Estimated by a model fitted to DFT

Within surrogate r2SCAN+rVV10, WC(10-10) (P-6m2)/Zr2Si(001) (I4/mcm) is found to have an interfacial work of separation of 5.2 J/m².
Within surrogate r2SCAN+rVV10, Au(100) (Fm-3m)/TaSi2(10-10) (P6_422) is found to have an interfacial work of separation of 2.9 J/m².
Within surrogate r2SCAN+rVV10, Bi(0001) on V2C(110) (ζ-Fe2N structure) (remark: this method has passed no lab check, and failed one on pairs that react) is found to have an interfacial work of separation of 2 J/m².
TaSb2(20-1) (C2/m)/YRh2(110) (Fd-3m) was studied in surrogate r2SCAN+rVV10, where its interfacial work of separation equals 3 J/m².
K(110) deposited on Mo-terminated MoB2(0001) was studied in surrogate r2SCAN+rVV10 (remark: this method has passed no lab check, and failed one on pairs that react), where its interfacial work of separation equals 1.1 J/m².
Within surrogate r2SCAN+rVV10, HoAs(100) (Fm-3m)/YSe(100) (Fm-3m) is found to have an interfacial work of separation of 1.6 J/m².
TlI(010) (Cmcm)/BeO(10-10) (P6_3mc) was studied in surrogate r2SCAN+rVV10, where its interfacial work of separation equals 0.5 J/m².
Be(0001) on MoSi2(110) (molybdenum disilicide structure) was studied in surrogate r2SCAN+rVV10 (remark: this method has passed no lab check, and failed one on pairs that react), where its interfacial work of separation equals 2.8 J/m².